Rough figures, taken from calculations and perturbed at random

At the approximate HSE06 level, C on Al's site next to interstitial O in alpha-Al2O3 (R-3c) shows a binding energy (positive if they attract) (C_Al(+1) + O_i(-2) → C_Al–O_i(-1)) of 3.59 eV.
According to approximate HSE06, a V_Hf-V_O pair in baddeleyite-type HfO2 (remark: the host may rearrange around v_Hf–v_O(+1); the host may rearrange around v_Hf(-1)) has a binding energy (positive if they attract) (v_Hf(-1) + v_O(+2) → v_Hf–v_O(+1)) of 1.62 eV.
According to approximate HSE06, a B_Be-H_i pair in α-BeO has a binding energy (positive if they attract) (B_Be(+1) + H_i(+1) → B_Be–H_i(+2)) of -0.57 eV.
According to approximate HSE06, a S_As-Zn_Ga pair in zinc-blende GaAs (F-43m, cubic) has a binding energy (positive if they attract) (S_As(+1) + Zn_Ga(-1) → S_As–Zn_Ga(0)) of 0.4 eV.
According to approximate HSE06, a Ti_Zr-O_i pair in monoclinic ZrO2 has a binding energy (positive if they attract) (Ti_Zr(0) + O_i(+1) → Ti_Zr–O_i(+1)) of 0.26 eV.
At the approximate HSE06 level, a Sn_Ga-V_Zn pair in InGaZnO4 (P2/m, monoclinic) (ordered alloy structure) (remark: the host may rearrange around v_Zn(0)) shows a binding energy (positive if they attract) (between neutral defects) of 2.29 eV.
According to approximate HSE06, a Ge_C-C_i pair in diamond (C) has a binding energy (positive if they attract) (Ge_C(0) + C_i(0) → Ge_C–C_i(0)) of 1.35 eV.
At the approximate HSE06 level, a Li_Zn-Li_Zn pair in cubic ZnSe shows a binding energy (positive if they attract) (Li_Zn(-1) + Li_Zn(-1) + 2 h⁺ → Li_Zn–Li_Zn(0)) of 0.67 eV.
At the approximate HSE06 level, an O_N-O_N pair in wurtzite GaN shows a binding energy (positive if they attract) (between neutral defects) of -0.41 eV.
At the approximate HSE06 level, a Sc_Si-V_C pair in 4H-SiC (P63mc, hexagonal) shows a binding energy (positive if they attract) (Sc_Si(-1) + v_C(+2) → Sc_Si–v_C(+1)) of 2.5 eV.
At the approximate HSE06 level, O on As's site next to Si on Al's site in zinc-blende AlAs (F-43m) shows a binding energy (positive if they attract) (O_As(+1) + Si_Al(+1) → O_As–Si_Al(+2)) of -0.64 eV.
According to approximate HSE06, an Y_Ti-H_i pair in anatase TiO2 has a binding energy (positive if they attract) (Y_Ti(-1) + H_i(+1) → Y_Ti–H_i(0)) of 0.17 eV.
According to approximate HSE06, a N_O-Sc_Hf pair in ordered Hf0.5Zr0.5O2 (Pc, monoclinic) (ordered alloy structure) has a binding energy (positive if they attract) (N_O(+2) + Sc_Hf(-1) → N_O–Sc_Hf(+1)) of 0.55 eV.
According to approximate HSE06, a Cu_Zn-Li_i pair in wurtzite ZnO has a binding energy (positive if they attract) (Cu_Zn(0) + Li_i(+1) → Cu_Zn–Li_i(+1)) of -0.13 eV.
According to approximate HSE06, a Hf_Si-Zr_Si pair in α-quartz SiO2 has a binding energy (positive if they attract) (Hf_Si(0) + Zr_Si(0) + h⁺ → Hf_Si–Zr_Si(+1)) of 0.31 eV.
At the approximate HSE06 level, a C_O-Si_Ga pair in beta-Ga2O3 shows a binding energy (positive if they attract) (C_O(-2) + Si_Ga(+1) → C_O–Si_Ga(-1)) of 1.22 eV.
At the approximate HSE06 level, a Mg_In-Mo_In pair in c-In2O3 shows a binding energy (positive if they attract) (between neutral defects) of 2.05 eV.
At the approximate HSE06 level, Au on Si's site next to interstitial Fe in diamond cubic Si (Fd-3m) shows a binding energy (positive if they attract) (Au_Si(-1) + Fe_i(+1) → Au_Si–Fe_i(0)) of 0.92 eV.
According to approximate HSE06, C on P's site next to C on P's site in zinc-blende InP (F-43m) has a binding energy (positive if they attract) (C_P(-1) + C_P(-1) → C_P–C_P(-2)) of -0.19 eV.
At the approximate HSE06 level, an O_S-Re_Mo pair in molybdenite (MoS2) (P63/mmc, hexagonal) (remark: the donor level of Re_Mo is probably too deep) shows a binding energy (positive if they attract) (O_S(0) + Re_Mo(0) → O_S–Re_Mo(0)) of -0.26 eV.